GaN(0001) with a ScPd3 overlayer by ML-r2SCAN with HSE06 band edges (remark: this method failed a lab check) → electron barrier 1.40 eV
VPd2 on N-terminated diamond(110) by ML-r2SCAN → interface energy 4.82 J/m²
CaFe4(PO4)2(SO4)4 (#2), neutral oxygen vacancy (V_O), O-rich by ML-r2SCAN+rVV10 → formation energy 2.54 eV
Al2Ge2O7 (#15), silver atom occupying an oxygen lattice site (Ag_O), in the growth that favours it most by ML-r2SCAN with HSE06 band edges (remark: further charges may be stable) → formation energy with Fermi level in mid gap 2.26 eV